ML-r2SCAN+rVV10 with HSE06 band edges predicts that cubic Mg3P2(110) deposited on orthorhombic RuAs2(001) has a VBM of Mg3P2 relative to RuAs2 of -1.0 eV.